Estimated by a model fitted to DFT

Compound; Space group; System; Functional; Remark; Result
HfZrO4; Pc; Mg on the Zr sublattice and an extra K atom between lattice sites side by side, an ordered alloy; ML-HSE06; -; binding energy (attraction positive) for Mg_Zr(-2) + K_i(+1) → Mg_Zr–K_i(-1) 0.95 eV
zinc-blende ZnS; F-43m; Ti on Zn's site next to interstitial Na; ML-estimated HSE06; shallow levels aren't counted; +2/+1 ionization level above the VBM 1.56 eV
HfO2; Pca21; Fe hopping via vacancies, polar orthorhombic, on Hf's site, paired with a vacancy of Hf, charge -4; surrogate r2SCAN; -; long-range migration barrier 2.52 eV
alpha-Al2O3; R-3c; one Ta atom in place of a host Al atom paired with the Cu interstitial at nearest-neighbour distance; ML-HSE06; -; binding energy (Fermi level at the conduction band's bottom) 1.48 eV
β-Ga2O3; -; Na on Ga's site next to Ni on Ga's site; ML-HSE06; -; binding energy (positive if they attract) (Na_Ga(-1) + Ni_Ga(0) → Na_Ga–Ni_Ga(-1)) 0.83 eV
diamond; -; nearest-neighbor pair of an extra, interstitial F atom and a Be_C substitution; surrogate HSE06; -; neutral complex dissociation energy 3.58 eV
3C-SiC; F-43m; interstitial Cl next to interstitial H; ML-HSE06; shallow levels aren't counted; +2/0 charge-state transition energy above the VBM 1.07 eV
zircon, ZrSiO4; -; one As atom in place of a host O atom next to the F-on-O substitution; ML-estimated HSE06; -; complex binding energy, As_O(+1) + F_O(+1) → As_O–F_O(+2) 0.18 eV
anatase TiO2; I41/amd; nearest-neighbor pair of a Hf_Ti substitution and Ca in place of one Ti atom; ML-predicted HSE06; -; binding energy (attraction positive) for Ca_Ti(-2) + Hf_Ti(0) → Ca_Ti–Hf_Ti(-2) -0.06 eV
cassiterite (SnO2); -; nearest-neighbor pair of a vacant Sn site and B replacing a Sn atom; ML-estimated HSE06; shallow levels aren't counted; ε(-2/-4) measured down from the conduction band edge 0.22 eV
crystalline InGaZnO4, with Ga and Zn ordered in rows; -; Al_Ga-Br_O complex; ML-estimated HSE06; -; defect-pair binding energy for Al_Ga(0) + Br_O(+1) → Al_Ga–Br_O(+1) 0.05 eV
zinc-blende ZnTe; -; Cl at a Te site paired with interstitial Mn; ML-predicted HSE06; -; binding energy in the neutral charge state 1.31 eV
beta-Si3N4; P63/m; Be substituting for Si and Si at an interstitial site on neighbouring sites; estimated HSE06; shallow levels aren't counted; transition level above valence band (-2/-4) 5.69 eV
romarchite (SnO); -; first-neighbour pair formed by the As-on-O substitution and the Re_Sn substitutional defect; ML-estimated HSE06; shallow levels aren't counted; transition level for +2/+1 relative to the VBM 0.48 eV
silicon; -; extra Li atom between lattice sites and a single Co interstitial on neighbouring sites; surrogate HSE06; -; binding energy (positive if they attract) (Co_i(0) + Li_i(+1) + e⁻ → Co_i–Li_i(0)) 0.27 eV
ZrO2; P21/c; interstitial Ru in charge state +2, monoclinic; surrogate HSE06; -; migration enthalpy 3.54 eV
germanium; -; magnesium substituting for germanium next to an oxygen interstitial; ML-predicted HSE06; -; binding energy (positive if they attract) (Mg_Ge(-2) + O_i(0) + 2 h⁺ → Mg_Ge–O_i(0)) 0.51 eV
antiferrodistortive SrTiO3; -; F_i interstitial beside Sn on the Sr site; ML-HSE06; shallow levels aren't counted; E(+1/-1) − E_VBM 2.62 eV
hafnon, HfSiO4; -; Co interstitial in the +3 charge state; ML-r2SCAN; -; activation energy for migration 1.04 eV
zinc-blende GaAs; F-43m; interstitial Cl beside Zn substituting for Ga; estimated HSE06; -; neutral complex dissociation energy 1.34 eV
bixbyite Y2O3; -; 0 state of the Se_O-V_O pair; ML-estimated HSE06; -; hopping barrier for long-range diffusion 3 eV
bixbyite In2O3; Ia-3; complex of a S atom occupying an O site and substitutional Zr on the In sublattice; ML-HSE06; -; defect-pair binding energy for S_O(+4) + Zr_In(+1) → S_O–Zr_In(+5) -1.31 eV
orthorhombic Si2N2O; -; F on N's site next to O on Si's site; ML-predicted HSE06; -; charge-conserving binding energy for F_N(0) + O_Si(-1) → F_N–O_Si(-1) 4.29 eV
wurtzite GaN; -; Na substituting for Ga next to Sc in place of one Ga atom; ML-predicted HSE06; -; charge-neutral pair binding energy 0.09 eV
wurtzite BeO; P63mc; As on Be's site next to Se on O's site; ML-HSE06; -; binding energy of the +3 complex 0.9 eV
α-quartz SiO2; -; Sb_Si-V_Si pair; ML-estimated HSE06; shallow levels aren't counted; ε(-1/-3) above the valence band maximum 5.21 eV
2H-AlN; -; Si on the Al site next to a Ni atom at an interstitial site; ML-HSE06; shallow levels aren't counted; distance of the +2/+1 level below the conduction band 3.78 eV
cubic BAs; F-43m; Cu_i interstitial paired with interstitial F; ML-estimated HSE06; -; association energy for Cu_i(+1) + F_i(-1) → Cu_i–F_i(0) 0.9 eV
LiTaO3; R3c; migration of interstitial Sn, rhombohedral, charge +4; estimated r2SCAN; -; migration barrier 3.21 eV
SiGe, ordered as zinc blende (the real alloy is random); -; substitutional Sb on the Si site immediately neighbouring substitutional Sc on the Si site; ML-HSE06; -; pair binding energy (Sb_Si(+1) + Sc_Si(-1) → Sb_Si–Sc_Si(0)) 0.22 eV
bixbyite Sc2O3; -; Fe_i^+3; ML-HSE06; -; migration barrier 1.64 eV
cubic BN; -; interstitial Cr atoms in the +3 charge state; ML-r2SCAN; -; kinetic barrier to long-range diffusion 2.48 eV